Surrogate-model predictions

When Hf_Ca bound to a nearest-neighbour Ca vacancy [0] in CaF2 (fluorite-type) is calculated with ML-estimated r2SCAN, the diffusion barrier is 2.86 eV.
When the Cr interstitial in the +2 charge state in Ge (diamond-cubic) is calculated with ML-predicted HSE06, the kinetic barrier to long-range diffusion is 0.57 eV.
We ran ML-predicted r2SCAN on interstitially diffusing Mn carrying total charge +2 in SiC (4H) and found that its migration barrier is 2.65 eV.
We ran surrogate r2SCAN on B(N) diffusing via V(N) in rock-salt TiN and found that its diffusion barrier is 4.17 eV.
When B-site Nb with an adjacent B vacancy, q = -1 in BN in F-43m (zinc-blende) is calculated with ML-HSE06, the kinetic barrier to long-range diffusion is 3.85 eV.
When the interstitial Ge atom with charge +2 in HfSiO4 (zircon-type) is calculated with ML-HSE06, the migration energy is 0.84 eV.
We ran estimated r2SCAN on Sb atom at an interstitial site in the +3 charge state in ZrO2 in P42/nmc (tetragonal) and found that its activation energy for migration is 2.02 eV.
When the +2 state of the Te_O–V_O complex in GeO2 in P42/mnm (rutile) is calculated with surrogate HSE06, the diffusion barrier is 3.12 eV.
We ran ML-predicted HSE06 on Ti on interstitial sites carrying total charge +2 in wurtzite ZnO and found that its rate-limiting migration barrier is 1.17 eV.
When Ni migration by the vacancy mechanism in ZnS in F-43m (zinc-blende, on Zn's site, paired with a vacancy of Zn, charge -2) is calculated with estimated HSE06, the migration barrier is 1.36 eV.
When Cd(i)(0) in wurtzite AlN is calculated with ML-predicted r2SCAN, the migration energy is 0.49 eV.
When migration of interstitial Ge in ZnTe in F-43m (zinc-blende, charge +1) is calculated with estimated HSE06, the migration enthalpy is 0.63 eV.
We ran ML-predicted r2SCAN on the H_Si-V_Si pair in C54 TiSi2 and found that its migration energy is 0.81 eV.
When Ge(i) in charge state -2 in zinc-blende AlAs is calculated with ML-predicted HSE06, the migration energy is 1.12 eV.
We ran estimated r2SCAN on Pd_int carrying total charge 0 in Cu2O (cuprite) and found that its kinetic barrier to long-range diffusion is 0.56 eV.
We ran estimated r2SCAN on Pd interstitial in charge state +2 in rhombohedral LaAlO3 and found that its rate-limiting migration barrier is 2.38 eV.